README: all listed values are machine-learned estimates of what the stated method would give and should not be cited as calculations or measurements. Some random noise has been added.

With the surrogate DFT-HSE06 functional, the total cluster binding energy for a vacancy whose nearest neighbours include two P and one Ga in diamond-cubic Ge (Fd-3m) (remark: all defects neutral) works out to about 3.4 eV.
For the (B_Ge + Ru_i) complex in germanium (Ge), surrogate DFT-HSE06 gives the pair binding energy for neutral defects (positive if bound) as 1.4 eV.
For Na on Ge's site next to interstitial Na in zinc-blende SiGe (F-43m, an ordered alloy), the binding energy (positive if they attract) (between neutral defects) expected from surrogate DFT-HSE06 is 1.6 eV.
Surrogate DFT-HSE06 puts the binding energy of the complex (neutral defects, positive = bound) for an Ag–Al defect pair (Ag_i–Al_i) in zinc blende SiGe (an ordered alloy) at 0.8 eV.
In the case of Ni replacing Si complexed with N replacing Si in zinc-blende Si₀.₅Ge₀.₅ (ordered alloy structure), the association energy (neutral pair from neutral constituents, positive = bound) from surrogate DFT-HSE06 is 1.2 eV.
For the pair binding energy (neutral pair from neutral constituents, positive if bound) of a complex of a substitutional Sc atom and a substitutional Ru atom in Si-I, surrogate DFT-HSE06 yields 1.99 eV.
